In place of calculations or measurements, all entries below give a machine-learned model's estimate of what the named method would yield. Some random noise has been added.

We consider an overlayer of Ga(010) on MgF2(100) (rutile structure) with 13.4 atoms/nm² of hydrogen at the buried interface (remark: not checked against measurements), for which the ML-predicted r²SCAN relaxed separation work (lower of the values for leaving the impurity on the film or on the substrate) is 0.1 J/m^2.
If ML-predicted r²SCAN is used for TiN(110) (rock salt structure) coated with Ag(001), with oxygen at a coverage of 0.33 ML at the boundary (remark: not checked against measurements), the resulting work of separation after relaxation is about 0.7 J/m^2.
Using ML-predicted r²SCAN, we find that the interfacial work of separation (both surfaces relaxed, impurity retained by the one that binds it more strongly) for TaSi2(10-11) (C40 structure) covered first with a sheet density of 8.1e14 zirconium atoms per cm² and then with Au(111) (remark: not checked against measurements) is 3.0 J/m^2.
Question: For the Cu(111)/MoO2(-101) (tugarinovite structure) interface with phosphorus at a coverage of 2/3 ML (remark: this method has passed no lab check, and failed one on pairs that react), what is the relaxed work of separation in ML-predicted r2SCAN+rVV10? Answer: 0.9 J/m^2.
For Tl(0001) on B-terminated W2B(001) (CuAl2 structure) with 6.5 oxygen atoms per square nanometre between them (remark: not checked against measurements), the relaxed work of separation (impurity left on the energetically preferred surface) expected from ML-predicted r²SCAN is 0.6 J/m^2.
Using ML-predicted r²SCAN, we find that the separation energy per unit area (after relaxation, impurity kept on the side that minimizes the energy) for Ga(010) on TiSi(001) (FeB structure) with titanium at a dose of 8.5e14 cm^-2 trapped beneath the film (remark: not checked against measurements) is about 3.2 J/m^2.
With the ML-predicted r²SCAN functional, the work of separation for Au(111) deposited over manganese at a coverage of 0.86 ML on Ti-terminated TiB2(0001) (aluminium diboride structure) (remark: not checked against measurements) works out to about 3.5 J/m^2.
Property: relaxed separation work; system: the interface between In(101) and B-terminated MgB2(0001) (aluminium diboride structure) containing 4.1 atoms of fluorine per square nanometre (remark: not checked against measurements); ML-predicted r²SCAN value: 1.2 J/m^2.
Going by ML-predicted r2SCAN+rVV10, the work of adhesion (energy per area to part the interface into relaxed surfaces, leaving the impurity where the energy is lower) for the Cu(111)/HfSiO4(101) (zircon structure) interface with sulfur at an areal density of 8.0 nm^-2 (remark: this method failed a lab check: a work of adhesion's change between two substrates) should be about 0.7 J/m^2.
The ML-predicted r²SCAN prediction for the work of separation of the Sn(100)-on-MoO2(010) (tugarinovite structure) interface carrying phosphorus impurities at 8.4e14 cm⁻² (remark: not checked against measurements) is about 0.2 J/m^2.
Entry for the Y(0001)/MoB(112) (α-MoB structure) interface with manganese at 7.8 atoms per nm² (remark: this method has passed no lab check, and failed one on pairs that react): ML-predicted r2SCAN+rVV10 work of separation after relaxation = 3.9 J/m^2.
If you need the relaxed separation energy per unit area for an overlayer of Cu(111) on V2O5(001) (shcherbinaite structure) with 9.8 carbon atoms per square nanometre at the buried interface (remark: this method failed a lab check: a work of adhesion's change between two substrates), ML-predicted r2SCAN+rVV10 gives about 0.79 J/m^2.
Going by ML-predicted r²SCAN, the work of separation after relaxation for Ag(111)/TaN(001) (rock salt structure) with 11.3 sulfur atoms per square nanometre between film and substrate (remark: not checked against measurements) should be 0.7 J/m^2.
